Estimated by a model fitted to DFT

With ML-estimated r2SCAN+rVV10, we obtain for a VB(010)/MgSb2O6(100) junction (remark: this method failed a lab check: work of separation) a work of separation of 3.98 J/m².
With ML-estimated r2SCAN+rVV10, we obtain for P6/mmm SrAg5(0001) on P3121 GaAsO4(0001) (remark: this method failed a lab check: work of separation) a work of separation of 2.07 J/m².
Calculations on a PtCoO2(11-20)/ErSb(100) junction with ML-estimated r2SCAN+rVV10 yield a work of separation of 2.37 J/m².
Calculations on an Ir(111)/ZnSb(010) junction with ML-estimated r2SCAN+rVV10 (remark: this method failed a lab check: work of separation) yield a work of separation of 2.56 J/m².
With ML-estimated r2SCAN+rVV10, we obtain for a TbMg(100)/SrPd5(0001) junction a work of separation of 3.98 J/m².
With ML-estimated r2SCAN+rVV10, we obtain for Im-3m Ta(110) on Fm-3m K2PtCl6(110) (remark: this method failed a lab check: work of separation) a work of separation of 2.12 J/m².
Calculations on a Ta2B(001)/LaPt2(110) junction with ML-estimated r2SCAN+rVV10 yield a work of separation of 3.82 J/m².
Calculations on P-6m2 MoP(0001) on Cmcm YSi(111) with ML-estimated r2SCAN+rVV10 yield a work of separation of 3.72 J/m².